Neither calculated nor measured, every value below is a machine-learned model's estimate of what the named method would find. Some random noise has been added.

Surrogate r2SCAN | a single Na interstitial at the interface of NiP (relaxed from COD 1537574) on Si (110) (remark: an idealized interface) | segregation energy (energy change on moving the dopant from inside the semiconductor to its most stable interface site) | -2.0 eV
Next is Zr<sub>0.9</sub>Y<sub>0.1</sub>O<sub>1.95</sub> on Si (001) with substitutional Sb at the interface (remark: an idealized interface; a learned potential made the glass), where surrogate r2SCAN puts the best-site segregation energy at -0.69 eV.
In the surrogate r2SCAN description of a single Sb atom replacing Ge at the interface of HfN on Ge (110) (remark: an idealized interface), the interfacial segregation energy (energy at the preferred interface site, taking the semiconductor interior as zero) is -1.6 eV.
Surrogate r2SCAN segregation energy (minimum dopant energy over interface sites minus its energy within the semiconductor) for the NiAl/Ge (110) interface with the Co_i defect (remark: an idealized interface): about -2.4 eV.
The surrogate r2SCAN number for the segregation energy (dopant energy at the best interface site minus that inside the semiconductor) of the Mn<sub>5</sub>Ge<sub>3</sub>/SiGe (110) interface with a substitutional Al atom (remark: an idealized interface) is about -0.81 eV.
We report the surrogate r2SCAN dopant segregation energy (positive if the dopant prefers the semiconductor interior to every interface site) for Sn substituting for Si located at the Si (111)/Bi boundary (remark: an idealized interface) as about -0.58 eV.
The predicted solute segregation energy (energy with the dopant at its preferred interface site less that with it in the semiconductor) for the S_Si substitutional defect located at the Si (001)/Ga<sub>0.9</sub>Al<sub>0.1</sub>O<sub>1.5</sub> boundary (remark: an idealized interface; a learned potential made the glass), using surrogate r2SCAN, is -1.39 eV.
Surrogate r2SCAN puts the segregation energy (dopant energy at the best interface site minus that inside the semiconductor) for B at a site normally held by Si located at the SiGe (001)/ScAl<sub>3</sub> boundary (remark: an idealized interface) at -0.62 eV.
Surrogate r2SCAN predicts the solute segregation energy (energy with the dopant at its preferred interface site less that with it in the semiconductor) for the LaGe/Si (111) interface with an extra N atom between lattice sites (remark: an idealized interface) to be about -2.0 eV.
The surrogate r2SCAN result for the segregation energy (final minus initial energy as the dopant leaves the semiconductor interior for the best interface site) of a single Mo interstitial at the Si (110) face beneath a layer of NiB (remark: an idealized interface) is about -2.7 eV.
Surrogate r2SCAN | substitutional Zn on the Si site at the interface that Si (110) forms with TiIr (relaxed from COD 1523519) (remark: an idealized interface) | dopant segregation energy (best interface site relative to the semiconductor interior, negative if the interface is preferred) | about -1.72 eV
In this work, the interfacial dopant segregation energy for Sn at a site normally held by Si located at the Si (111)/Mg boundary (remark: an idealized interface) at the surrogate r2SCAN level is -1.4 eV.
For ZrSi<sub>2</sub> (C49) on SiGe (110) with Sb on the Si sublattice at the interface (remark: an idealized interface), the segregation energy (final minus initial energy as the dopant leaves the semiconductor interior for the best interface site) at the surrogate r2SCAN level of theory is -1.4 eV.
